# Learned estimates of DFT results for known or invented materials (not calculations)

crystal; space group; theory; result
CdAlPSe; R3m; ML-r2SCAN meta-GGA; r2SCAN-calculated ε_inf 6.95
TlBi3O4Br2; Amm2; ML-HSE06 hybrid DFT; high-frequency dielectric constant 5.61
Sr3Ca3La5Sb3PtO23; R3; ML-HSE06 hybrid DFT; high-frequency dielectric constant 3.96
ZnNiTe3O8; Cmmm; ML-r²SCAN+U and HSE06; high-frequency dielectric constant 4.22
LiAtO3; P63; ML-r2SCAN meta-GGA; r2SCAN-calculated ε_inf 4.36
La2MgO2S2; P-4m2; ML-r2SCAN meta-GGA; high-frequency dielectric constant 4.82
LiCd2GaS4; I-42m; ML-r2SCAN meta-GGA; r2SCAN-calculated ε_inf 4.97
strontium yttrium niobate; P21; ML-HSE06 hybrid DFT; high-frequency dielectric constant 3.93
calcium cyanamide; R-3m; ML-r2SCAN meta-GGA; high-frequency dielectric constant 3.20
Na2LaScC4N8; P21/m; ML-r2SCAN meta-GGA; high-frequency dielectric constant 3.73
ZnScNb2N5 (zinc scandium niobium nitride); C2/m; ML-r2SCAN meta-GGA; r2SCAN-calculated ε_inf 9.8
HfSnSe3 (hafnium tin selenide); Pnma; ML-r²SCAN and r²SCAN+rVV10; high-frequency dielectric constant 9.5
ordered K4Na4Te0.5Se0.5As2; Immm; ML-r2SCAN meta-GGA; high-frequency dielectric constant 5.11
BaCaZnAsP; C2/m; ML-HSE06 hybrid DFT; high-frequency dielectric constant 8.7
KYScNbGe3O12; Cmcm; ML-HSE06 hybrid DFT; high-frequency dielectric constant 3.20
ordered SnSe0.75S0.25; P-1; ML-r2SCAN meta-GGA; r2SCAN-calculated ε_inf 14.1